{"compound": "Al2NbCu", "space_group": "P21/m, no. 11", "system": "Cu/Nb site exchange, charge: 0", "method": "ML-r2SCAN", "formation energy of a close antisite pair [eV]": 1.92}
{"compound": "ordered Ga0.875Al0.125P", "space_group": "F-43m, no. 216", "system": "Al/Ga site exchange, charge: 0", "method": "ML-r2SCAN+rVV10", "formation energy of a close antisite pair [eV]": -0.03}
{"compound": "Ag3Ga5InTi3", "space_group": "P-6m2, no. 187", "system": "In/Ga site exchange, charge: 0", "method": "ML-r2SCAN", "formation energy of a close antisite pair [eV]": 0.01}
{"compound": "Ca2Pd6C", "space_group": "Fm-3m", "system": "C and Pd on each other's sites, charge: 0", "method": "ML-r2SCAN", "formation energy of a close antisite pair [eV]": 4.67}
{"compound": "MoTa3S6", "space_group": "P63/mcm, no. 193", "system": "Ta/Mo site exchange, charge: 0", "method": "ML-r2SCAN+rVV10", "formation energy of a close antisite pair [eV]": 0.54}
{"compound": "CaNb2Rh3", "space_group": "P4/mmm", "system": "Nb and Ca on each other's sites, charge: 0", "method": "ML-r2SCAN", "formation energy of a close antisite pair [eV]": 1.34}
{"compound": "Zn3CuY", "space_group": "Cmcm, no. 63", "system": "Zn/Cu site exchange, charge: 0", "method": "ML-r2SCAN", "formation energy of a close antisite pair [eV]": 0.06}
{"compound": "AgRh2Y2", "space_group": "P4/mbm, no. 127", "system": "Ag/Y site exchange, charge: 0", "method": "ML-r2SCAN", "formation energy of a close antisite pair [eV]": 1.59}
{"compound": "Mg3GeTe4", "space_group": "I-42m", "system": "Te and Mg on each other's sites, charge: 0", "method": "ML-r2SCAN+rVV10", "formation energy of a close antisite pair [eV]": 3.31}
{"compound": "Ga3Hf2", "space_group": "Fdd2, no. 43", "system": "Ga/Hf site exchange, charge: 0", "method": "ML-r2SCAN", "formation energy of a close antisite pair [eV]": 3.22}
{"compound": "Ca7SrTi8O24", "space_group": "P21/c", "system": "Ca and Sr on each other's sites, charge: 0", "method": "ML-r2SCAN", "formation energy of a close antisite pair [eV]": 0.01}
{"compound": "Sn4AgPd3", "space_group": "P63/mmc, no. 194", "system": "Pd/Sn site exchange, charge: 0", "method": "ML-r2SCAN", "formation energy of a close antisite pair [eV]": 1.69}
{"compound": "Pd3AuY2Si4", "space_group": "P-4m2, no. 115", "system": "Au/Pd site exchange, charge: 0", "method": "ML-r2SCAN", "formation energy of a close antisite pair [eV]": -0.05}
{"compound": "Cu2Co9Nb", "space_group": "P4/mmm, no. 123", "system": "Cu/Nb site exchange, charge: 0", "method": "ML-r2SCAN", "formation energy of a close antisite pair [eV]": -0.46}
{"compound": "Lu3In5O12", "space_group": "Ia-3d", "system": "In and Lu on each other's sites, charge: 0", "method": "ML-r2SCAN", "formation energy of a close antisite pair [eV]": 1.16}
{"compound": "BaSi2OsRh3", "space_group": "P-3, no. 147", "system": "Rh/Si site exchange, charge: 0", "method": "ML-r2SCAN", "formation energy of a close antisite pair [eV]": 2.88}
{"compound": "MoY2O6", "space_group": "C2/c, no. 15", "system": "Y/Mo site exchange, charge: 0", "method": "ML-r2SCAN", "formation energy of a close antisite pair [eV]": 2.73}
{"compound": "C10H10O2S2", "space_group": "P21, no. 4", "system": "H/O site exchange, charge: 0", "method": "ML-r2SCAN+rVV10", "formation energy of a close antisite pair [eV]": 1.34}
{"compound": "InZn4Li7Si4S16", "space_group": "P2, no. 3", "system": "Li/S site exchange, charge: 0", "method": "ML-r2SCAN", "formation energy of a close antisite pair [eV]": 2.61}
{"compound": "Ca8Te3SeS4", "space_group": "C2221, no. 20", "system": "S/Te site exchange, charge: 0", "method": "ML-r2SCAN", "formation energy of a close antisite pair [eV]": -0.19}
{"compound": "YSiIn", "space_group": "P-62m", "system": "In and Si on each other's sites, charge: 0", "method": "ML-r2SCAN", "formation energy of a close antisite pair [eV]": 0.82}
{"compound": "W5Te4", "space_group": "I4/m, no. 87", "system": "Te/W site exchange, charge: 0", "method": "ML-r2SCAN", "formation energy of a close antisite pair [eV]": 4.46}
{"compound": "TiGd12O20", "space_group": "I23, no. 197", "system": "Gd/Ti site exchange, charge: 0", "method": "ML-r2SCAN", "formation energy of a close antisite pair [eV]": 2.13}
{"compound": "Ga5Ca5Sb", "space_group": "P63/mmc, no. 194", "system": "Ga/Sb site exchange, charge: 0", "method": "ML-r2SCAN", "formation energy of a close antisite pair [eV]": 1.34}
{"compound": "Zn2Tc2Ba", "space_group": "P21/c, no. 14", "system": "Tc/Zn site exchange, charge: 0", "method": "ML-r2SCAN", "formation energy of a close antisite pair [eV]": 1.38}
{"compound": "ordered In0.5Al0.5Sb", "space_group": "I-42d, no. 122", "system": "Al/In site exchange, charge: 0", "method": "ML-r2SCAN+rVV10", "formation energy of a close antisite pair [eV]": 0.07}
{"compound": "Ni2Co2Y", "space_group": "I4/mmm, no. 139", "system": "Co/Ni site exchange, charge: 0", "method": "ML-r2SCAN", "formation energy of a close antisite pair [eV]": -0.01}
{"compound": "Sr3Ti2Zn3Bi3Sb2", "space_group": "P3m1", "system": "Sr and Zn on each other's sites, charge: 0", "method": "ML-r2SCAN", "formation energy of a close antisite pair [eV]": 2.16}
{"compound": "Sn3Pd4Co2Sc3", "space_group": "I4/mmm, no. 139", "system": "Sn/Sc site exchange, charge: 0", "method": "ML-r2SCAN", "formation energy of a close antisite pair [eV]": 1.39}
{"compound": "ZnFeSr2Ge2", "space_group": "P-6m2, no. 187", "system": "Fe/Sr site exchange, charge: 0", "method": "ML-r2SCAN", "formation energy of a close antisite pair [eV]": 3.37}
{"compound": "ZnGeO3", "space_group": "R3c, no. 161", "system": "Ge/Zn site exchange, charge: 0", "method": "ML-r2SCAN", "formation energy of a close antisite pair [eV]": 0.56}
{"compound": "Ti3RbN4", "space_group": "P21/m, no. 11", "system": "Ti/Rb site exchange, charge: 0", "method": "ML-r2SCAN", "formation energy of a close antisite pair [eV]": 4.31}